Estimates for ideal, clean interfaces

According to estimated r²SCAN+rVV10, Ag(111)/anti-CdI2-type Nb2C(01−11) (remark: this method has passed no lab check, and failed one on pairs that react) has a reversible work per unit area to separate the interface into two free surfaces of 2.4 J m-2.

According to estimated r²SCAN+rVV10, an IrO2(100)/La2Zr2O7(110) stack (remark: this method failed a lab check: work of separation) has a work per unit area to separate the interface into two free surfaces of 1.5 J m-2.

At the estimated r²SCAN+rVV10 level, Cu(111)/scheelite-type PbWO4(001) (remark: this method failed a lab check: a work of adhesion's change between two substrates) shows a reversible work per unit area to separate the interface into two free surfaces of 0.8 J m-2.

At the estimated r²SCAN+rVV10 level, Pm-3m NdZn(110) on P-3m1 Ag2F(10-10) shows a work per unit area to separate the interface into two free surfaces of 2.8 J m-2.